Output of a DFT surrogate for materials that may not exist (not calculations).

Sr4Tl2Sn2PtSe10 [Imm2, no. 44] / ML-r2SCAN+rVV10 and r2SCAN / electron Frohlich coupling 2.06
Pd6AlBi [P4/mmm, no. 123] / ML-r2SCAN / formation energy with spin-orbit coupling -0.42 eV/atom
ScMg2La5 [I4/mmm] / ML-r2SCAN / resistivity times mean free path along best axis 14.8 ×10⁻¹⁶ Ω m²
Ca6PdAu [Amm2] / ML-r2SCAN / Poisson ratio 0.304
Nb2Pd3Se8 [Pbam, no. 55], Mn_{Nb} defect, at the allowed chemical potentials that minimize its formation energy / ML-r2SCAN with HSE06 band edges (remark: further charges may be stable) / formation energy with Fermi level at valence band top (charge -1) 1.52 eV
LaIr3RhO [Immm, no. 71] / ML-r2SCAN / size of the spin polarisation at Fermi level 2.3 %
Ca10Mn13C18 [I-43m, no. 217] / ML-r2SCAN / elastic constant (C44) 59.0 GPa
Sn7Bi13IrPd15 [R-3m, no. 166] / ML-r2SCAN / absorption of a small sphere in water (400 to 700 nm) 15.2 μm²/μm³